Surrogate-model predictions

* GaN, complex formed by gallium-site beryllium and a vanadium interstitial defect: surrogate HSE binding energy (positive if they attract) (Be_Ga(-1) + vanadium_i(+3) → Be_Ga–vanadium_i(+2)) 2.74 eV
* bixbyite In2O3 [Ia-3], oxygen vacancy next to an extra, interstitial fluorine atom: ML-predicted HSE06 binding energy with the Fermi level at the conduction band's bottom 1.43 eV
* Hf0.5Zr0.5O2 in hafnia's polar orthorhombic form, with Hf and Zr in alternate (001) planes, As_Hf-Sr_Zr pair: ML-HSE06 (remark: shallow levels aren't counted) transition level above valence band (+1/-1) 1.23 eV
* zinc-blende InP, Si_In substitution beside a B_In substitution: ML-HSE06 binding energy for B_In(0) + Si_In(+1) → B_In–Si_In(+1) -0.09 eV
* GaAs [F-43m], -2 state of the Fe_Ga–V_Ga complex, zinc-blende: ML-estimated HSE06 kinetic barrier to long-range diffusion 2.07 eV
* α-quartz SiO2, S on O's site next to interstitial Fe: ML-estimated HSE06 E_B (neutral) 0.33 eV
* monoclinic HfO2, Ag atom occupying a Hf site next to a N interstitial: ML-predicted HSE06 binding energy with pair and constituents neutral 4.51 eV
* monoclinic ZrO2 [P21/c], single In atom replacing Zr directly beside the C-on-O substitution: ML-estimated HSE06 defect-pair binding energy for C_O(+3) + In_Zr(-1) → C_O–In_Zr(+2) 1.18 eV
* Si, fluorine interstitial neighboring a vanadium interstitial: ML-predicted HSE06 association energy for Fermi level in the middle of the gap (positive = bound) 0.94 eV
* 4H-SiC, interstitial Be atom with substitutional Sn on the C site as its nearest neighbour: surrogate HSE06 binding energy at E_F = mid-gap 0.78 eV
* zinc-blende AlAs, Mo_Al-H_i complex: ML-predicted HSE06 complex binding energy with E_F at mid-gap 0.97 eV
* monoclinic Ga2O3, Ag_Ga-N_O complex: ML-estimated HSE06 (remark: shallow levels aren't counted) 0/-1 ionization level above the VBM 2.29 eV
* InGaZnO4 [P2/m], Al on In's site next to Ca on Ga's site, an ordered alloy: surrogate HSE06 (remark: shallow levels aren't counted) transition level above valence band (+1/0) 0.28 eV
* ZnSe, diffusing Ti interstitials carrying total charge +2, zinc-blende: ML-r2SCAN hopping barrier for long-range diffusion 1.2 eV
* α-Al2O3, Fe on Al's site next to interstitial C: ML-predicted HSE06 (remark: shallow levels aren't counted) position of the -1/-2 level above the VBM 5.75 eV
* β-Si3N4, extra, interstitial Li atom beside Sn on the Si site: ML-HSE06 (remark: shallow levels aren't counted) +1/-1 thermodynamic level (from VBM) 3.36 eV
* orthorhombic Si2N2O, nearest-neighbor pair of a tellurium atom occupying a nitrogen site and a scandium atom occupying a silicon site: surrogate HSE06 binding energy (attraction positive) for Sc_Si(0) + Te_N(+2) → Sc_Si–Te_N(+2) 2.3 eV
* wurtzite AlN [P63mc], Se_N-Zr_Al complex: ML-estimated HSE06 binding energy of the neutral pair 1.44 eV
* zinc-blende SiGe [F-43m], Bi substituting for Si and N at a site normally held by Si side by side, an ordered alloy: ML-estimated HSE06 (remark: shallow levels aren't counted) E(+2/+1) − E_VBM 0.08 eV
* CaF2, Sr_Ca with a neighbouring V_Ca [-2], fluorite-type: estimated r2SCAN hopping barrier for long-range diffusion 2.59 eV
* 2H-MoS2, W occupying one Mo site adjacent to a single In atom replacing Mo: ML-estimated HSE06 (remark: shallow levels aren't counted) -1/-2 ionization level above the VBM 0.46 eV
* diamond-cubic Ge [Fd-3m], F at an interstitial site with an interstitial Li atom as its nearest neighbour: ML-predicted HSE06 charge-conserving binding energy for F_i(-1) + Li_i(+1) → F_i–Li_i(0) 0.55 eV
* alpha-quartz GeO2, vanadium interstitial defect paired with Cu replacing Ge: ML-HSE06 pairing energy (neutral defects, positive = bound) 7.47 eV
* rutile TiO2, Ba substituting for Ti with the F-on-O substitution as its nearest neighbour: surrogate HSE06 fixed-charge binding energy for Ba_Ti(-2) + F_O(0) → Ba_Ti–F_O(-2) 0.33 eV
* rock-salt MgO, 1NN complex of interstitial Fe with K occupying one Mg site: ML-HSE06 stabilization energy of the pair in K_Mg(-1) + Fe_i(+3) → K_Mg–Fe_i(+2) 1.6 eV
* tetragonal rutile SnO2, Li on Sn's site next to Nb on Sn's site: ML-predicted HSE06 neutral-state association energy 3.15 eV
* BN [F-43m], nearest-neighbour configuration of substitutional Ti on the B site and substitutional Ga on the B site: ML-HSE06 pair binding energy (Ga_B(0) + Ti_B(-1) → Ga_B–Ti_B(-1)) 0.48 eV